Machine-learning estimates, not calculations

* zinc-blende GaAs [F-43m], Al on Ga's site next to Cu on Ga's site: ML-hybrid DFT (HSE06) complex binding energy (energy released on pairing) for neutral pair from neutral constituents 0 eV
* β-Ga2O3 [#12], As–Li complex (As_Ga–Li_i): surrogate hybrid DFT (HSE06) complex binding energy (energy released on pairing) for (As_Ga–Li_i)^+ from As_Ga^0 + Li_i^+ 0.19 eV